A (001) slab of ZnCrO₄ (zinc chromate) (P2₁/m, no. 11) was studied in ML-r²SCAN+U+rVV10, where its surface energy γ equals 0.4 J/m².

Within ML-r2SCAN meta-GGA, Lu5HfC4 (Cm) is found to have a bulk resistivity at room temperature of 55 micro-ohm cm.